monoclinic B2CdO5Sr (C2/c) was studied in ML-DFT (r2SCAN), where its distance to the next valence band equals 0.010 eV.